# ML estimates for real and hypothetical materials (not first-principles results)

Bi3Gd5 [P63/mcm, no. 193] by ML-r²SCAN -> magnetic moment 2.34 μB per atom
ScPaCa2As4 [P2/m, no. 10] by ML-HSE06 -> estimated least direct gap with spin-orbit coupling 0.8 eV
Zn4VSc [P6/mmm, no. 191] by ML-r²SCAN -> interband ε2 (1.5 eV) 24
Cr3Ta3Ge2 [R3m, no. 160] by ML-r²SCAN -> largest atomic moment 1.1 μB
YSr5Ba4Si3O16 [P4/nmm, no. 129] by ML-r²SCAN -> unscreened plasma energy of free electrons 1.5 eV
Mo2Ga7In3Zr4C4 [P21/m, no. 11] by ML-r²SCAN -> rms Fermi velocity 4.3 ×10⁵ m/s
Ag3SbMg2S2 [C2], C on Sb's site, in the growth that favours it most by ML-r²SCAN+rVV10 with HSE06 band edges (remark: further charges may be stable) -> formation energy with Fermi level at valence band top (charge +1) 3.8 eV
YAgTi3 [Pm-3m, no. 221] by ML-r²SCAN -> hydrostatic bulk modulus 89 GPa
IrAg16Ca7Te16 [C2/m, no. 12] by ML-HSEsol -> volume 26 Å³ per atom
Y8Sc23TiO48 [P2] by ML-r²SCAN -> elastic constant (C13) 118 GPa
AlNiLi2F7 [Imma, no. 74] by ML-r²SCAN+U and HSE06 -> total infrared intensity 2972 km/mol
GaInZn2Ru4 [P4/mmm, no. 123] by ML-r²SCAN -> interband ε2 (3 eV) 13